Surrogate-model predictions for materials that may not exist

Sc4Ga5CuRu2Pt2 (space group Pmmm); ML-DFT-r2SCAN; C44: 64.1 GPa
V2Fe2O7 (space group Imma); ML-r2SCAN+U; vib. free energy (100 K): 67.7 meV/atom
MgCd3S4 (space group Amm2), at 300 K; ML-r2SCAN+rVV10; phonon frequency below which 50% of the heat is carried: 32.8 1/cm
Pt₄RuNbZrY (space group Pmmm); ML-DFT-r2SCAN; transverse sound velocity: 2.40 km s⁻¹
Ga₃Rh₈Mn₅ (space group Immm); ML-DFT-r2SCAN; Pugh's ductility index (B/G): 2.17
CuRhNiSc (space group Pmmm); ML-DFT-r2SCAN; intensity reflection coefficient at 550 nm: 61.1 %
Cr₂HoLi₃O₆ (space group C2/m); ML-r2SCAN+U; electron effective mass mn* (density of states): 7.3 m₀
Ba3FeRhO6 (space group R-3c), at 300 K; ML-r2SCAN+U; τ_median of heat-conducting phonons: 10.0 ps
GaNiNd₃O₇ (space group P6₃); ML-DFT-r2SCAN (remark: 4f levels left out); predicted direct band gap: 2.83 eV
NiKCs₂H₇ (space group Pmmn); ML-DFT-r2SCAN; C11: 30 GPa
BaPtH6 (space group P42/m); ML-r2SCAN+SOC; VB spin-splitting coefficient α: 0.0000 eV Å
BiSc3O6 (space group P21/c); ML-r2SCAN+rVV10; density: 5.84 g/cm^3
IrAuSe₂ (space group R3̄m); ML-r2SCAN shifted to the HSE06 gap; α_direct at λ = 589 nm: 1.4 per μm
CoGeS (space group Pbca), (001) slab, from the bulk band edges; ML-DFT-HSE06; electron affinity χ: 4.56 eV
ScHoAs₂ (space group Pnma); ML-DFT-r2SCAN; intensity reflection coefficient at 633 nm: 41.3 %
NiV₆Ba₂O₁₈ (space group P2₁), vanadium vacancy, under the most favorable growth conditions for the defect; ML-r2SCAN with HSE06 band edges (remark: further charges may be stable); formation energy (charge +1, Fermi level at VBM): 3.61 eV